None of the values below was calculated or measured; each is a machine-learned estimate of what the named method would yield. Some random noise has been added.

For a single Bi atom replacing N directly beside a single Cd atom replacing B in BN (P63/mmc), ML-HSE06 gives the pair binding energy (neutral charge states, negative if unbound) as 4.19 eV.
The defect-pair binding energy obtained with ML-HSE06 for a defect pair in SiGe with one N atom in an interstitial position next to one H atom in place of a host Ge atom (remark: all defects neutral) is about 3.3 eV.
The ML-HSE06 value of the defect-pair binding energy (all species neutral, positive for attraction) for a pair of adjacent defects in β-Si3N4 comprising Bi occupying one N site and the Bi-on-Si substitution is about 3.29 eV.
For the segregation energy of an interstitial Pd atom at the boundary between Si(110) and a film of Pt2Si (remark: an idealized interface), ML-r2SCAN yields -1.2 eV.
Next is a single Sb atom replacing Si next to H substituting for O in SiO2 (P3221), where ML-HSE06 puts the binding energy (cost of moving the two defects far apart, all species neutral) at about 5.03 eV.
We consider the Pt_i defect and one Ag atom in place of a host Ge atom in adjacent positions in the SiGe, ordered as zinc blende (the real alloy is random) lattice, for which the ML-HSE06 binding energy (neutral pair relative to its separate neutral parts, positive if bound) is 1.8 eV.
Going by ML-r2SCAN+rVV10, the relaxed interfacial work of separation for Al(111) in contact with MgB-ended MgB2(10-14) (aluminium diboride structure) across an interface containing 6.8 atoms/nm² of N (remark: this method has passed no lab check, and failed one on pairs that react) should be 2.25 J/m2.
